- V₁₅LiC₈(201̄) slab [Cm, #8]: an ML model of the study of adsorption in HSE06+D4 (starting from r2SCAN's structures) adsorption energy of S by HSE06+D4 -3.65 eV